ML estimates (not simulated directly):

* tetragonal GeO2(110) covered by delafossite PtCoO2(0001): ML-r2SCAN+rVV10 interface dipole potential -1.2 eV
* V6MoZn in No. 146: ML-r²SCAN plasmonic figure of merit −ε′/ε″ at 633 nm 0.2
* Zn2SnSiN4 in No. 121: ML-r²SCAN absolute infrared intensity of the most intense band 2884 km/mol
* NaAg2InBr6 in No. 13: ML-r2SCAN+rVV10 shifted to the HSE06 gap nc(589 nm) 2.1